Learned estimates of DFT results for possibly hypothetical materials

Task: estimate the ML-r²SCAN+rVV10 result for amorphous Zn0.46Ga0.37Sn0.17Ox (remark: a learned potential made the glass).
Answer: density 5.69 g/cm3

Task: estimate the ML-r²SCAN+rVV10 result for amorphous W0.61Bi0.39Ox (remark: a learned potential made the glass).
Answer: density 6.84 g/cm3

Task: estimate the ML-r²SCAN+rVV10 result for amorphous Sb36S45Te19 (remark: a learned potential made the glass).
Answer: density 4.63 g/cm3

Q: What does ML-r²SCAN+rVV10 give for amorphous Ge16Te25S24In35 (remark: a learned potential made the glass)?
A: The density is 5.34 g/cm3.

Task: estimate the ML-r²SCAN+rVV10 result for amorphous Zr0.41Hf0.32Mg0.27Ox (remark: a learned potential made the glass).
Answer: density 6.45 g/cm3

Q: What does ML-DFT (r2SCAN) give for amorphous Zr–Hf–Ta (71 at.% Zr, 17 at.% Hf and 12 at.% Ta) (remark: a learned potential made the glass)?
A: The density is 8.68 g/cm3.

Task: estimate the ML-DFT (r2SCAN) result for amorphous Fe–Co–B (62 at.% Fe, 30 at.% Co and 8 at.% B) (remark: a learned potential made the glass).
Answer: density 7.87 g/cm3

Q: What does ML-r²SCAN+rVV10 give for amorphous Al–Ge–S (75 at.% Al, 8 at.% Ge and 17 at.% S) (remark: a learned potential made the glass)?
A: The density is 3.05 g/cm3.

Task: estimate the ML-r²SCAN+rVV10 result for amorphous Ag–Ge–Te–Se (15 at.% Ag, 3 at.% Ge, 36 at.% Te and 46 at.% Se) (remark: a learned potential made the glass).
Answer: density 5.76 g/cm3

Task: estimate the ML-r²SCAN+rVV10 result for amorphous Ge–Sb–Se (10 at.% Ge, 13 at.% Sb and 77 at.% Se) (remark: a learned potential made the glass).
Answer: density 4.55 g/cm3

Task: estimate the ML-r²SCAN+rVV10 result for amorphous Ga–Te–S (46 at.% Ga, 42 at.% Te and 12 at.% S) (remark: a learned potential made the glass).
Answer: density 5.08 g/cm3

Q: What does ML-r²SCAN+rVV10 give for amorphous In0.7Ti0.3Ox (remark: a learned potential made the glass)?
A: The density is 6.09 g/cm3.

Q: What does ML-r²SCAN+rVV10 give for amorphous La0.59Nb0.23Al0.18Ox (remark: a learned potential made the glass)?
A: The density is 5.54 g/cm3.

Task: estimate the ML-r²SCAN+rVV10 result for amorphous BYSiOx (B:Y:Si = 77:13:10) (remark: a learned potential made the glass).
Answer: density 2.55 g/cm3

Q: What does ML-r²SCAN+rVV10 give for amorphous Nb0.62Ti0.29Zn0.09Ox (remark: a learned potential made the glass)?
A: The density is 4.36 g/cm3.

Task: estimate the ML-r²SCAN+rVV10 result for amorphous silicon titanium germanium oxide (Ti/(Si+Ti+Ge) = 0.14, Ge/(Si+Ti+Ge) = 0.07) (remark: a learned potential made the glass).
Answer: density 2.43 g/cm3

Q: What does ML-r²SCAN+rVV10 give for amorphous Ba45Ta40Co15 oxide (remark: a learned potential made the glass)?
A: The density is 6.44 g/cm3.

Q: What does ML-r²SCAN+rVV10 give for amorphous Hf9P13Se78 (remark: a learned potential made the glass)?
A: The density is 4.49 g/cm3.

Task: estimate the ML-r²SCAN+rVV10 result for amorphous Zn54La24Ta22 oxide (remark: a learned potential made the glass).
Answer: density 6.65 g/cm3

Task: estimate the ML-r²SCAN+rVV10 result for amorphous Hf-Al-O-N (cation ratio Hf:Al = 65:35, N/(N+O) = 0.95) (remark: a learned potential made the glass).
Answer: density 8.37 g/cm3

Q: What does ML-DFT (r2SCAN) give for amorphous Fe–Ga–Ni–B (48 at.% Fe, 23 at.% Ga, 16 at.% Ni and 13 at.% B) (remark: a learned potential made the glass)?
A: The density is 7.72 g/cm3.

Q: What does ML-r²SCAN+rVV10 give for amorphous Zn95Mg5 oxynitride with 15% N (remark: a learned potential made the glass)?
A: The density is 5.32 g/cm3.

Q: What does ML-r²SCAN+rVV10 give for amorphous Hf81Y11Mg8 oxide (remark: a learned potential made the glass)?
A: The density is 8.74 g/cm3.

Task: estimate the ML-r²SCAN+rVV10 result for amorphous B0.58Al0.23Ta0.19Ox (remark: a learned potential made the glass).
Answer: density 3.58 g/cm3

Task: estimate the ML-DFT (r2SCAN) result for amorphous Fe62Si11Zr27 (remark: a learned potential made the glass).
Answer: density 6.99 g/cm3

Task: estimate the ML-r²SCAN+rVV10 result for amorphous Si0.63Sr0.37Ox (remark: a learned potential made the glass).
Answer: density 3.27 g/cm3

Task: estimate the ML-r²SCAN+rVV10 result for amorphous Al89W6Nb5 oxide (remark: a learned potential made the glass).
Answer: density 3.71 g/cm3

Q: What does ML-DFT (r2SCAN) give for amorphous W–Ga–Zr (77 at.% W, 12 at.% Ga and 11 at.% Zr) (remark: a learned potential made the glass)?
A: The density is 15.67 g/cm3.

Task: estimate the ML-r²SCAN+rVV10 result for amorphous Ge27Sb35Te32Se6 (remark: a learned potential made the glass).
Answer: density 5.70 g/cm3

Q: What does ML-r²SCAN+rVV10 give for amorphous Y38Sc37Si25 oxide (remark: a learned potential made the glass)?
A: The density is 4.09 g/cm3.

Task: estimate the ML-r²SCAN+rVV10 result for amorphous In0.37Sn0.35Bi0.28Ox (remark: a learned potential made the glass).
Answer: density 7.25 g/cm3

Q: What does ML-r²SCAN+rVV10 give for amorphous Hf68W24La8 oxynitride with 24% N (remark: a learned potential made the glass)?
A: The density is 8.66 g/cm3.